Surrogate-model predictions

When NbO(100)/VN(100) is calculated with estimated r²SCAN+rVV10, the ideal work of separation (W_sep) is 3.77 J/m2.
When Fe(110)/Li2Te(110) is calculated with estimated r²SCAN+rVV10 (remark: this method failed a lab check: work of separation), the ideal work of separation (W_sep) is 1.1 J/m2.
When R-3 ZnSnF6(11-20) on R-3m NaScO2(0001) is calculated with estimated r²SCAN+rVV10, the ideal work of separation (W_sep) is 0.79 J/m2.
We ran estimated r²SCAN+rVV10 on YB6(110)/SnS(100) (remark: this method failed a lab check: work of separation) and found that its ideal work of separation (W_sep) is 0.86 J/m2.